These calculated values have been blurred a little, so none is exact

{"compound": "GaN", "system": "calcium–magnesium defect pair (CaGa–MgGa)", "method": "approximate hybrid DFT (HSE06)", "binding energy (positive if they attract) (Fermi level at the conduction band's bottom) [eV]": -0.49}
{"compound": "Si", "system": "germanium–indium defect pair (GeSi–InSi)", "method": "approximate hybrid DFT (HSE06)", "binding energy (positive if they attract) (Ge_Si(0) + In_Si(-1) → Ge_Si–In_Si(-1)) [eV]": 0.26}